Estimates, from a fitted model

Columns: ML-estimated incompressibility [GPa]; ML-estimated highest phonon frequency [cm^-1]; ML-estimated heat of formation [eV per atom]; ML-estimated shear modulus [GPa]
Rb2SeBr6 (Fm-3m) | 16.1, 223, -1.0, 7.8
Lu2Se3 | 55, 199, -2.0, 28.7
In4O7Zn | 176, 649, -1.9, 61
barium palladium oxide (BaPdO4) | 62, 749, -1.3, 21.4
iron gallium oxide (Fe1.08Ga0.92O3) | 204, 701, -1.9, 82
Y0.99La0.01As0.994P0.006O4 | 142, 888, -2.7, 59
aluminum yttrium hydride (Al0.15Y0.85H1.9) | 75, 1307, -0.68, 53
Rb9CdNi3Br2Cl15 | 18.9, 302, -1.8, 8.5
ZnSiTe3 | 32.1, 467, -0.34, 15.6
gadolinium erbium niobium oxide (GdEr3Nb4O16) | 172, 829, -3.4, 62
Na3.68K0.32Ge24 | 56, 285, -0.02, 29.3
Tm3CoB2H17 | 60, 2588, -0.36, 33.0
SrMgC2O6 | 83, 1472, -2.4, 40.4
barium nitride (BaN) | 32.2, 1009, -0.64, 17.3
PTeF5 (C2/c) | 14.0, 848, -2.3, 8.6
Ho2Si4SnN6 | 131, 917, -1.2, 87
zinc molybdenum oxide (Zn2Mo2O7) (Fd-3m) | 170, 801, -1.9, 67
CsGaSi3Se8 | 22.1, 517, -0.80, 12.1
AsCl5 | 7.6, 470, -0.59, 4.42
Ba2As5 | 35.5, 260, -0.79, 20.5
strontium titanium manganese oxide (Sr0.15TiMn0.85O3) | 188, 726, -2.9, 92
Ag4O5Te | 86, 655, -0.56, 23.2
Co(ClO3)2 | 23.1, 1208, -0.32, 13.8
Rb2Ca(CO3)2 | 45.4, 1407, -2.2, 23.4